Approximate values from a learned model (not calculations).

At the ML-HSE06 level, TbFeO3 [Pnma] shows an electronic permittivity of 5.00.